Estimates from a network trained on simulations for real and hypothetical materials (not calculations):

ML-r²SCAN+rVV10 with HSE06 band edges predicts that Pm-3m SrTl(110) on F-43m InAs(110) (remark: this method failed a lab check) has a p-type Schottky barrier height of 0.69 eV.
ML-r²SCAN+rVV10 with HSE06 band edges predicts that P63/mcm Nb5N6(0001) on C2/m HgCdO2(010) (remark: this method failed a lab check) has a p-type Schottky barrier height of 1.94 eV.
ML-r²SCAN+rVV10 with HSE06 band edges gives Fm-3m Pd(111) on P4/nmm BaHI(001) (remark: this method failed a lab check) a p-type Schottky barrier height of 1.86 eV.
ML-r²SCAN+rVV10 with HSE06 band edges gives zirconium dihydride (101) (I4/mmm) deposited on BBO(11-20) (R3c) (remark: this method failed a lab check) a p-type Schottky barrier height of 5.01 eV.
ML-r²SCAN+rVV10 with HSE06 band edges predicts that tantalum(110) (Im-3m) deposited on terbium oxytelluride (102) (I4/mmm) (remark: this method failed a lab check; 4f levels left out) has a p-type Schottky barrier height of 1.54 eV.
ML-r²SCAN+rVV10 with HSE06 band edges gives C2/m NbTe2(10-1) on Fd-3m Ca2Nb2O7(110) (remark: this method failed a lab check) a p-type Schottky barrier height of 1.96 eV.
ML-r²SCAN+rVV10 with HSE06 band edges predicts that carbon(0001) (P6<sub>3</sub>/mmc) deposited on indium niobate (010) (P2/c) (remark: this method failed a lab check) has a p-type Schottky barrier height of 3.11 eV.
ML-r²SCAN+rVV10 with HSE06 band edges gives Pnma Ni3B(010) on P-3m1 Rb2PtC2(10-10) (remark: this method failed a lab check) a p-type Schottky barrier height of 0.90 eV.
ML-r²SCAN+rVV10 with HSE06 band edges predicts that lead(110) (Fm-3m) deposited on magnesium metavanadate (001) (C2/m) (remark: this method failed a lab check) has a p-type Schottky barrier height of 3.36 eV.
ML-r²SCAN+rVV10 with HSE06 band edges gives AuSn(10-11) (P6<sub>3</sub>/mmc) deposited on palladium disulfide (001) (Pbca) (remark: this method failed a lab check) a p-type Schottky barrier height of 0.56 eV.
ML-r²SCAN+rVV10 with HSE06 band edges gives copper(111) (Fm-3m) deposited on GeAsSe(001) (Pnna) (remark: this method failed a lab check) a p-type Schottky barrier height of 1.47 eV.
ML-r²SCAN+rVV10 with HSE06 band edges gives Fm-3m Cu(111) on Pnnm FeSe2(010) (remark: this method failed a lab check) a p-type Schottky barrier height of 0.67 eV.
ML-r²SCAN+rVV10 with HSE06 band edges predicts that Fm-3m Cu(110) on I-4 Cu2ZnSnS4(100) (remark: this method failed a lab check) has a p-type Schottky barrier height of 0.70 eV.
ML-r²SCAN+rVV10 with HSE06 band edges predicts that VTc(110) (Pm-3m) deposited on strontium nitride iodide (0001) (R-3m) (remark: this method failed a lab check) has a p-type Schottky barrier height of 1.90 eV.
ML-r²SCAN+rVV10 with HSE06 band edges gives scandium trialuminide (100) (Pm-3m) deposited on lithium hexafluorozirconate (10-10) (P-31m) (remark: this method failed a lab check) a p-type Schottky barrier height of 7.63 eV.
ML-r²SCAN+rVV10 with HSE06 band edges gives Fm-3m Pt(111) on I-42d CuAlTe2(103), fit 4 (remark: this method failed a lab check) a p-type Schottky barrier height of 0.54 eV.